These calculated values have been blurred a little, so none is exact

diamond-cubic carbon, migration of the Cr interstitial, neutral by approximate DFT (r2SCAN) (remark: At the highest saddle the closed shell isn't the lowest electronic state) => Em (3D) 3.2 eV
θ-aluminum(III) oxide, Vac_Al-mediated Be_Al diffusion, -4 charge state by approximate DFT (r2SCAN) (remark: The guest and the vacancy have formal charges of one sign, so they may repel, and be kept together only by the definition) => migration barrier along [0 1 0] 2.53 eV
YF3 (space group Pnma), Al migration by the interstitial mechanism, orthorhombic, charge +1 by approximate DFT (r2SCAN) => migration barrier along [0 1 0] 1.2 eV
4H-carborundum, Vac_Si-mediated N_Si diffusion, +1 charge state by approximate hybrid DFT (HSE06) (remark: In r2SCAN a form with the empty site further from the guest, or the host further rearranged, lies up to 0.9 eV below the lowest compact form; In r2SCAN the search met a form with two or more host atoms on other elements' sites, 7.3 eV under the path's top; The program warned of excitonic_instability at the lowest form or on the highest hop, so an electronic state may not be the lowest; At the highest saddle the closed shell isn't the lowest electronic state) => 2D migration barrier in the (0 0 1) plane 7.61 eV
GeO2 (space group P42/mnm), Mo migration by the interstitial mechanism, rutile, charge +2, unpaired electrons: 2 by approximate hybrid DFT (HSE06) => migration barrier along [0 0 1] 1.54 eV
tetragonal strontium titanium trioxide, migration of the Al interstitial, +3 charge state by approximate DFT (r2SCAN) => Em (3D) 0.54 eV
zinc blende gallium(III) antimonide, Vac_Ga-mediated B_Ga diffusion, -3 charge state by approximate hybrid DFT (HSE06) => Em (3D) 2.76 eV
monoclinic zirconium(IV) oxide, migration of the Ru interstitial, +4 charge state, unpaired electrons: 2 by approximate hybrid DFT (HSE06) => migration barrier along [1 0 1] 2.67 eV
GaAs (space group F-43m), Mo migration by the interstitial mechanism, zinc-blende, charge 0 by approximate DFT (r2SCAN) (remark: If the spin changes on the way, to 4 unpaired electrons, the barrier in r2SCAN could be as low as 1.26 eV; If the spin changes on the way, to 4 unpaired electrons, the barrier in HSE06 could be as low as 1.27 eV; If the spin changes on the way, to 2 unpaired electrons, the barrier in r2SCAN in the smaller cell could be as low as 1.69 eV) => Em (3D) 2.16 eV
NiSi (space group Pnma), Mn migration by the vacancy mechanism, orthorhombic, on Ni's site, paired with a vacancy of Ni by approximate DFT (r2SCAN) => Em (3D) 2.3 eV
zinc blende boron monoarsenide, migration of the Mn interstitial, +1 charge state, unpaired electrons: 4 by approximate DFT (r2SCAN) => Em (3D) 1.26 eV
bixbyite yttrium sesquioxide, Vac_Y-mediated Ge_Y diffusion, -2 charge state by approximate hybrid DFT (HSE06) => Em (3D) 2.42 eV
bixbyite diindium trioxide, migration of the Ge interstitial, +2 charge state by approximate hybrid DFT (HSE06) => Em (3D) 0.7 eV
diamond-cubic elemental silicon, Vac_Si-mediated Sn_Si diffusion, neutral by approximate DFT (r2SCAN) (remark: In r2SCAN, at the lowest form, the triplet lies only +0.04 eV from the closed shell before it relaxes, and it has a path only in the smaller cell) => Em (3D) 1.37 eV
bulk 2H-moly disulfide, migration of the Ga interstitial, +1 charge state by approximate hybrid DFT (HSE06) (remark: r2SCAN's barrier changed by -0.12 eV from the smaller supercell to the larger, so it may not be converged in the cell's size) => 2D migration barrier in the (0 0 1) plane 1.68 eV
zinc blende gallium monophosphide, migration of the Hf interstitial, +4 charge state by approximate hybrid DFT (HSE06) => Em (3D) 1.8 eV